Ga(010)/Ti-ended PbTiO3(100) (tetragonal perovskite structure) | ML-r²SCAN+rVV10 with HSE06 band edges | n-SBH: 0.8 eV
Pb(001)/Li2SiO3(100) (lithium metasilicate structure) | ML-r²SCAN+rVV10 with HSE06 band edges | n-SBH: 3.7 eV
Ir(001)/YTaO4(010) (M′-fergusonite structure) | ML-r²SCAN+rVV10 with HSE06 band edges | n-SBH: 1.7 eV
Cr(110) on Hf-ended SrHfO3(010) (orthorhombic perovskite structure) | ML-r²SCAN+rVV10 with HSE06 band edges | n-SBH: 1.9 eV
Tl(0001) on SrF2(111) (fluorite structure) | ML-r²SCAN+rVV10 with HSE06 band edges | n-SBH: 3.0 eV
Co(0001)/BaF2(111) (fluorite structure) | ML-r²SCAN+rVV10 with HSE06 band edges | n-SBH: 3.3 eV
Sb(0001) on GaPO4(01−12) (berlinite structure) | ML-r²SCAN+rVV10 with HSE06 band edges | n-SBH: 2.2 eV
TiN(001)/LaOBr(001) (matlockite structure) | ML-r²SCAN+rVV10 with HSE06 band edges | n-SBH: 0.5 eV
Ni(111) on BaWO4(101) (scheelite structure) | ML-r²SCAN+rVV10 with HSE06 band edges | n-SBH: 2.5 eV
Al(111) on ZrO2(111) (baddeleyite structure) | ML-r²SCAN+rVV10 with HSE06 band edges | n-SBH: 0.9 eV
Pd(111)/C(110) (diamond structure) | ML-r²SCAN+rVV10 with HSE06 band edges | n-SBH: 4.0 eV
Bi(0001)/YAlO3(001) (orthorhombic perovskite structure) | ML-r²SCAN+rVV10 with HSE06 band edges | n-SBH: 3.8 eV
Ru(0001)/LiTaO3(11−20) (lithium niobate structure) | ML-r²SCAN+rVV10 with HSE06 band edges | n-SBH: 1.7 eV
Sc(0001)/GeO2(100) (rutile structure) | ML-r²SCAN+rVV10 with HSE06 band edges | n-SBH: 0.2 eV
Cu(111) on Y2SiO5(−111) (X2 oxyorthosilicate structure) | ML-r²SCAN+rVV10 with HSE06 band edges | n-SBH: 3.0 eV
Pt(111)/Li3PO4(010) (lithiophosphate structure) | ML-r²SCAN+rVV10 with HSE06 band edges | n-SBH: 5.1 eV
Re(0001)/BeO(10−10) (wurtzite structure) | ML-r²SCAN+rVV10 with HSE06 band edges | n-SBH: 5.4 eV
Ti(0001)/SiC(10−10) (4H structure) | ML-r²SCAN+rVV10 with HSE06 band edges | n-SBH: 1.4 eV
Sn(100)/BeAl2O4(100) (olivine structure) | ML-r²SCAN+rVV10 with HSE06 band edges | n-SBH: 5.0 eV
Zn(0001)/CaCO3(10−14) (calcite structure) | ML-r²SCAN+rVV10 with HSE06 band edges | n-SBH: 3.5 eV
Zn(0001)/NaTaO3(120) (orthorhombic perovskite structure) | ML-r²SCAN+rVV10 with HSE06 band edges | n-SBH: 0.0 eV
CuZn(110)/HfSiO4(101) (zircon structure) | ML-r²SCAN+rVV10 with HSE06 band edges | n-SBH: 3.5 eV
La(001)/CaCO3(10−14) (calcite structure) | ML-r²SCAN+rVV10 with HSE06 band edges | n-SBH: 1.9 eV
Al3Sc(111)/LaScO3(001) (orthorhombic perovskite structure) | ML-r²SCAN+rVV10 with HSE06 band edges | n-SBH: 1.8 eV